ML estimates for possibly hypothetical materials.

When I41/amd Sn(100) on Pm-3m TmAu(110), fit 3 is calculated with ML-r2SCAN+rVV10 (remark: this method failed a lab check), the work of separation W_sep is 1.79 J/m^2.